Rough figures, taken from calculations and perturbed at random

{"formula": "tetragonal SnO", "case": "Ta_i diffusion, q = +2, unpaired electrons: 1", "xc": "approximate r2SCAN", "remark": "r2SCAN's barrier changed by +0.33 eV from the smaller supercell to the larger, so it may not be converged in the cell's size; In r2SCAN a form with the displaced host atom further from the guest, or the host further rearranged, lies up to 0.5 eV below the lowest compact form", "migration barrier in the (0 0 1) plane [eV]": 1.67}
{"formula": "ZnO", "sg": "P63mc", "case": "Au migration by the interstitial mechanism, wurtzite, charge +1", "xc": "approximate r2SCAN", "Em (3D) [eV]": 0.91}
{"formula": "Si", "sg": "Fd-3m", "case": "Ga migration by the vacancy mechanism, diamond-cubic, on Si's site, paired with a vacancy of Si, charge 0, unpaired electrons: 1", "xc": "approximate r2SCAN", "Em (3D) [eV]": 1.44}
{"formula": "Al2O3", "sg": "C2/m", "case": "Cr migration by the interstitial mechanism, θ-phase, charge +3, unpaired electrons: 3", "xc": "approximate r2SCAN", "remark": "r2SCAN's barrier changed by +0.47 eV from the smaller supercell to the larger, so it may not be converged in the cell's size; In r2SCAN a form with the displaced host atom further from the guest, or the host further rearranged, lies up to 0.2 eV below the lowest compact form", "ΔEm ([0 1 0] direction) [eV]": 1.96}
{"formula": "zinc-blende BAs", "case": "Mg_i diffusion, q = +2", "xc": "approximate HSE06", "Em (3D) [eV]": 2.1}
{"formula": "bulk 2H-WS2", "case": "Na_i diffusion, q = +1", "xc": "approximate r2SCAN", "remark": "r2SCAN's barrier changed by -0.16 eV from the smaller supercell to the larger, so it may not be converged in the cell's size", "migration barrier in the (0 0 1) plane [eV]": 1.18}
{"formula": "rutile SnO2", "case": "Ta_i diffusion, q = +3", "xc": "approximate HSE06", "remark": "At the lowest form or the saddle a carrier is only weakly bound, and spreads over much of the supercell", "migration barrier in the (0 0 1) plane [eV]": 2.48}
{"formula": "hexagonal La2O3", "case": "Cl_i diffusion, q = -1", "xc": "approximate r2SCAN", "remark": "In r2SCAN a form with the displaced host atom further from the guest, or the host further rearranged, lies up to 0.4 eV below the lowest compact form", "migration barrier in the (0 0 1) plane [eV]": 1.1}
{"formula": "rhombohedral LaAlO3", "case": "Br_i diffusion, q = +1", "xc": "approximate r2SCAN", "Em (3D) [eV]": 1.77}
{"formula": "bixbyite Y2O3", "case": "Sc–vacancy pair moving on the Y sublattice, q = -3", "xc": "approximate HSE06", "Em (3D) [eV]": 2.61}
{"formula": "monoclinic ZrO2", "case": "Sc–vacancy pair moving on the Zr sublattice, q = -5", "xc": "approximate HSE06", "remark": "The guest and the vacancy have formal charges of one sign, so they may repel, and be kept together only by the definition", "ΔEm ([0 0 1] direction) [eV]": 2.4}
{"formula": "Ir", "case": "Ge–vacancy pair moving on the Ir sublattice", "xc": "approximate r2SCAN", "Em (3D) [eV]": 2}